Calculated results with some random noise added

Calculations on the F-Sn pair (F_O–Sn_Ga) in β-Ga₂O₃ with approximate hybrid DFT (HSE06) yield a pairing energy for neutral defects (isolated defects minus complex) of -0.18 eV.

With approximate hybrid DFT (HSE06), we obtain for the C-H pair (C_O–Hᵢ) in monoclinic Hf1 O4 Zr1 (Pc, #7) (ordered alloy structure) a trap level E_t − E_v (+/3+) of 2.55 eV.

With approximate hybrid DFT (HSE06), we obtain for Cr migration by the interstitial mechanism in YF3 (Pnma) (orthorhombic, charge 0, unpaired electrons: 4) a ΔE_m ([0 1 0] direction) of 0.34 eV.

Calculations on the C-H pair (Cᵢ–Hᵢ) in Si-I with approximate hybrid DFT (HSE06) yield a pairing energy for neutral defects (isolated defects minus complex) of 2.89 eV.

With approximate DFT (r2SCAN), we obtain for Fe migration by the interstitial mechanism in HfO2 (Pca21) (polar orthorhombic, charge 0, unpaired electrons: 2) a ΔE_m ([0 0 1] direction) of 1.69 eV.

Calculations on the Li-vacancy pair (Li_Be–Va_Be) in wurtzite BeO with approximate hybrid DFT (HSE06) (remark: Li_Be–v_Be(+2) can rearrange into a lower defect; the host may rearrange around Li_Be–v_Be(+2); Li_Be–v_Be(+1) can rearrange into a lower defect; Li_Be–v_Be can rearrange into a lower defect) yield a trap level E_t − E_v (+/2+) of 0.49 eV.

With approximate hybrid DFT (HSE06), we obtain for diffusion of interstitial Ga in zinc-blende ZnS (F4̄3m, #216) (charge state +3) a migration energy (E_m) for three-dimensional transport of 2.36 eV.

Calculations on a vacancy of Al next to a vacancy of As in zinc-blende AlAs (F-43m) with approximate hybrid DFT (HSE06) (remark: v_Al can rearrange into a lower defect) yield a pairing energy for neutral defects (isolated defects minus complex) of 2.78 eV.

Calculations on a vacancy of O next to interstitial H in cubic Y2O3 (Ia-3) with approximate hybrid DFT (HSE06) (remark: the atom fills the vacancy) yield a pairing energy for Va_O (q = +2) + Hᵢ (q = -1) -> (Va_O-Hᵢ) (q = +1) (isolated defects minus complex) of 2.66 eV.

Calculations on the O-vacancy pair (O_F–Va_Ca) in cubic Ca1 F2 (Fm3̄m, #225) with approximate hybrid DFT (HSE06) (remark: O_F–v_Ca(-3) may not be converged; O_F–v_Ca can rearrange into a lower defect) yield a pairing energy for O_F (q = -1) + Va_Ca (q = -2) -> (O_F-Va_Ca) (q = -3) (isolated defects minus complex) of -1.43 eV.

Calculations on Cl on O's site next to a vacancy of O in monoclinic ZrO2 (P21/c) with approximate hybrid DFT (HSE06) yield a trap level E_t − E_v (2−/−) of 4.98 eV.

Calculations on diffusion of interstitial Cl in wurtzite GaN (P6₃mc, #186) (charge state -1) with approximate hybrid DFT (HSE06) yield an E_mig within the (0 0 1) plane of 1.26 eV.